Properties predicted by machine learning for real and hypothetical materials

Calculations on Mn₁₄V₆Cr₈Mo₃ [Amm2, no. 38] with ML-DFT-r2SCAN yield a Drude plasma frequency of 2.3 eV.